Estimated by a model fitted to DFT

Calculations on a complex of lithium substituting for aluminum and lanthanum substituting for aluminum (LiAl–LaAl) in α-aluminium oxide with ML-estimated HSE yield a pair binding energy for neutral pair from neutral constituents (positive = bound) of 1.46 eV.

With ML-predicted HSE, we obtain for a complex of interstitial lithium and tungsten substituting for hafnium (Li_{i}–W_{Hf}) in monoclinic hafnium dioxide (P2_1/c, No. 14) (remark: shallow levels aren't counted) a (+2/+1) double donor level above the valence band of 3.27 eV.

Calculations on Ti migration by the vacancy mechanism in BeO (P63mc) (wurtzite, on Be's site, paired with a vacancy of Be, charge 0) with ML-predicted r²SCAN yield a migration barrier of 2.4 eV.

Calculations on Be on Si's site next to C on N's site in beta-Si3N4 (P63/m) with estimated HSE (remark: shallow levels aren't counted) yield a (0/-1) acceptor level above the valence band of 1.41 eV.

With surrogate HSE, we obtain for a complex of interstitial copper and zinc substituting for aluminum (Cu_{i}–Zn_{Al}) in cubic aluminum arsenide a pair binding energy for Zn_{Al}′ + Cu_{i}^• -> (Zn_{Al}-Cu_{i})^× (positive = bound) of 0.59 eV.

Calculations on interstitial Cu next to interstitial Li in wurtzite ZnO (P63mc) with ML-HSE yield a pair binding energy for Cu_{i}^•• + Li_{i}^• -> (Cu_{i}-Li_{i})^••• (positive = bound) of -0.82 eV.

With estimated r²SCAN, we obtain for diffusion of interstitial chlorine in bixbyite yttrium(III) oxide (charge state +1) a migration barrier of 1.68 eV.

Calculations on a complex of interstitial lithium and vanadium substituting for silicon in 4H-silicon carbide (P6_3mc, No. 186) with surrogate HSE (remark: shallow levels aren't counted) yield a (+1/0) donor level above the valence band of 1.37 eV.

With ML-predicted HSE, we obtain for Li on Ge's site next to interstitial Fe in diamond-cubic Ge (Fd-3m) a pair binding energy for EF at midgap (positive = bound) of 1.3 eV.

With ML-HSE, we obtain for a complex of interstitial copper and cerium on the oxygen site (Cu_{i}–Ce_{O}) in ceria (cerium(IV) oxide) (remark: shallow levels aren't counted) a (+4/+2) transition level above the valence band of 2.61 eV.

Calculations on Va_{As}-mediated C_{As} diffusion in zinc-blende gallium(III) arsenide (charge state +2) with ML-estimated HSE yield a migration barrier of 2.35 eV.

With ML-estimated HSE, we obtain for La on Si's site next to interstitial Li in Si2N2O (Cmc21) a pair binding energy for La_{Si}^× + Li_{i}^• -> (La_{Si}-Li_{i})^• (positive = bound) of 0.76 eV.

With surrogate HSE, we obtain for diffusion of interstitial molybdenum in anatase titania (charge state +3) a migration barrier of 1.66 eV.

Calculations on Be on In's site next to Li on In's site in zinc-blende InP (F-43m) with ML-HSE yield a pair binding energy for Be_{In}′ + Li_{In}^× -> (Be_{In}-Li_{In})′ (positive = bound) of 0.3 eV.

Calculations on a complex of interstitial vanadium and zirconium substituting for silicon in quartz (silicon dioxide) (P3_221, No. 154) with ML-estimated HSE (remark: shallow levels aren't counted) yield a (0/-1) acceptor level above the valence band of 6.39 eV.

Calculations on a complex of phosphorus substituting for oxygen and aluminum substituting for gallium (PO–AlGa) in beta-gallia with surrogate HSE yield a pair binding energy for Fermi level at the host's own trapped hole's level (positive = bound) of 0.13 eV.

With ML-estimated r²SCAN, we obtain for Cd migration by the vacancy mechanism in Cu (Fm-3m) (fcc, on Cu's site, paired with a vacancy of Cu) a migration barrier of 0.87 eV.

Calculations on a complex of a carbon self-interstitial and a substitutional selenium dopant (C_{i}–Se_{C}) in carbon (C) (Fd-3m, No. 227) with surrogate HSE (remark: shallow levels aren't counted) yield a (0/-1) acceptor level above the valence band of 4.59 eV.

Calculations on a complex of silicon substituting for indium and manganese substituting for indium (SiIn–MnIn) in cubic indium sesquioxide with ML-HSE (remark: shallow levels aren't counted) yield a (+2/+1) double donor level above the valence band of 1.27 eV.

With ML-estimated HSE, we obtain for diffusion of interstitial copper in bulk 2H-tungsten diselenide (charge state +1) a migration barrier of 0.57 eV.

Calculations on a complex of interstitial sodium and interstitial nitrogen (Na_{i}–N_{i}) in hexagonal lanthanum(III) oxide (P-3m1, No. 164) with estimated HSE yield a pair binding energy for N_{i}^• + Na_{i}^• -> (N_{i}-Na_{i})^•• (positive = bound) of 0.1 eV.

With estimated r²SCAN, we obtain for Re migration by the interstitial mechanism in CdTe (F-43m) (zinc-blende, charge +1) a migration barrier of 0.93 eV.

With ML-estimated HSE, we obtain for diffusion of interstitial iron in zinc-blende ZnTe (charge state +1) a migration barrier of 0.4 eV.

With ML-HSE, we obtain for a complex of interstitial chlorine and titanium substituting for aluminum (Cl_{i}–Ti_{Al}) in wurtzite aluminum nitride (remark: shallow levels aren't counted) a (-1/-2) double acceptor level above the valence band of 5.34 eV.